Output of a DFT surrogate (not first-principles results):

Formula	Functional	Remark	Predicted Tauc gap energy ET [eV]
Se₀.₆₁Bi₀.₂₆Te₀.₀₇P₀.₀₆ glass	ML-r2SCAN with HSE06's shift	a learned potential made the glass; this method failed a lab check	1.3
amorphous Hf81Zr19 oxynitride with 33% N	ML-r2SCAN with HSE06's shift	a learned potential made the glass; this method failed a lab check	3.5
Sn₀.₆₈In₀.₂W₀.₁₂O₂.₀₂ glass	ML-r2SCAN with HSE06's shift	a learned potential made the glass; this method failed a lab check	2.9
amorphous La76Ti23Si1 oxide	ML-r2SCAN with HSE06's shift	a learned potential made the glass; this method failed a lab check	4.7
Si₀.₉₁Nb₀.₀₉O₂.₀₄ glass	ML-r2SCAN with HSE06's shift	a learned potential made the glass; this method failed a lab check	5.3
amorphous Si50Ge34Al16 oxide	ML-r2SCAN with HSE06's shift	a learned potential made the glass; this method failed a lab check	5.5
amorphous Al52Ni48 oxide	ML-r2SCAN with HSE06's shift	a learned potential made the glass; this method failed a lab check	4.4
aluminum hafnium oxynitride glass (Al₀.₈₃Hf₀.₁₇O₁.₂₁₂N₀.₂₄₈)	ML-r2SCAN with HSE06's shift	a learned potential made the glass; this method failed a lab check	4.8
amorphous Al59Sr41 oxynitride with 50% N	ML-r2SCAN with HSE06's shift	a learned potential made the glass; this method failed a lab check	3.3
indium zirconium oxynitride glass (In₀.₆₈Zr₀.₃₂O₀.₈₃N₀.₅₅₃)	ML-r2SCAN with HSE06's shift	a learned potential made the glass; this method failed a lab check	2.3
Y₀.₉₄Ti₀.₀₃Ta₀.₀₃O₁.₅₅ glass	ML-r2SCAN with HSE06's shift	a learned potential made the glass; this method failed a lab check	4.9
amorphous Si94Ni6 oxide	ML-r2SCAN with HSE06's shift	a learned potential made the glass; this method failed a lab check	6.3
Hf₀.₄₆Ta₀.₂₅La₀.₁₇Ge₀.₁₂O₂.₀₄ glass	ML-r2SCAN with HSE06's shift	a learned potential made the glass; this method failed a lab check	5.1
Ta₀.₅₂Zr₀.₃Ti₀.₁₆Ge₀.₀₂O₂.₂₆ glass	ML-r2SCAN with HSE06's shift	a learned potential made the glass; this method failed a lab check	4.5
La₀.₅₅Ti₀.₃₈Zr₀.₀₇O₁.₇₂ glass	ML-r2SCAN with HSE06's shift	a learned potential made the glass; this method failed a lab check	4.6
Sn₀.₃₈In₀.₃₃Si₀.₂₉O₁.₈₄ glass	ML-r2SCAN with HSE06's shift	a learned potential made the glass; this method failed a lab check	2.9